CrWO4 [C2/m, No. 12], at 300 kelvin | ML-r²SCAN+U | lattice thermal conductivity without isotope scattering: 40 W/(m·K)